Estimates for ideal, clean interfaces

Calculations on trigonal Pr2O3(0001) with a L12 Ni3Si(110) overlayer with ML-estimated r2SCAN+rVV10 (remark: this method failed a lab check: work of separation) yield a separation work of 2.11 J/m².

Calculations on cubic MgAg(100) with a tetragonal Nb4N5(001) overlayer with ML-estimated r2SCAN+rVV10 yield a separation work of 1.8 J/m².

With ML-estimated r2SCAN+rVV10, we obtain for hexagonal Hf(0001) with a cubic ScPd3(100) overlayer a separation work of 4.89 J/m².

Calculations on cubic Ni3Ge(110) with a hcp Os(0001) overlayer with ML-estimated r2SCAN+rVV10 yield a separation work of 4.85 J/m².

Calculations on monoclinic HgCdO2(100) with a tetragonal MnPd(101) overlayer with ML-estimated r2SCAN+rVV10 (remark: this method failed a lab check: work of separation) yield a separation work of 1.85 J/m².

Calculations on orthorhombic RuP2(101) with a B2 TbMg(100) overlayer with ML-estimated r2SCAN+rVV10 (remark: this method failed a lab check: work of separation) yield a separation work of 3.6 J/m².

With ML-estimated r2SCAN+rVV10, we obtain for tetragonal AgAlSe2(101) with a tetragonal CuInSe2(101) overlayer a separation work of 0.76 J/m².

Calculations on half-Heusler LiZnN(110) with a TiSi2(010) [Fddd] overlayer with ML-estimated r2SCAN+rVV10 (remark: this method failed a lab check: work of separation) yield a separation work of 2.02 J/m².

Calculations on orthorhombic Na2PtO2(001) with a cubic TbHg(110) overlayer with ML-estimated r2SCAN+rVV10 (remark: this method failed a lab check: work of separation) yield a separation work of 1.26 J/m².

With ML-estimated r2SCAN+rVV10, we obtain for P-3m1 Li2CeP2(0001) on P42/nmc ZrO2(001) a separation work of 0.85 J/m².

Calculations on pyrochlore Ca2Nb2O7(110) with a trigonal Te(10-10) overlayer with ML-estimated r2SCAN+rVV10 yield a separation work of 0.25 J/m².

Calculations on cubic LaZn(110) with a tetragonal YSi2(103) overlayer with ML-estimated r2SCAN+rVV10 yield a separation work of 1.96 J/m².